# Approximate values from a learned model for known or invented materials

We ran ML-r²SCAN with HSE06 band edges on a Mg interstitial (Mg_{i}) in tetragonal AlF3 [P4/nmm] (optimal growth conditions for forming the defect) (remark: further charges may be stable) and found that its defect formation energy at mid-gap is -0.27 eV. We ran an ML model of the study of a defect (r²SCAN, against HSE06's band edges, with one trapped carrier's self-interaction removed) on a Zn interstitial (Zn_{i}) in orthorhombic ReO2Cl3 [Pnnm] (remark: further charges may be stable) and found that its defect formation energy at mid-gap under the most favorable growth conditions is 0.54 eV. When Mg on Ga's site in GaAlSb2 [P-4m2] (in the growth that favours it most) is calculated with ML-r²SCAN with HSE06 band edges (remark: further charges may be stable), the defect formation energy at mid-gap is 0.32 eV. We ran ML-r²SCAN+rVV10 with HSE06 band edges on W on Nb's site in Rb2AgNbS4 [Fddd] (in the growth that favours it most) (remark: further charges may be stable) and found that its defect formation energy at mid-gap is 0.77 eV.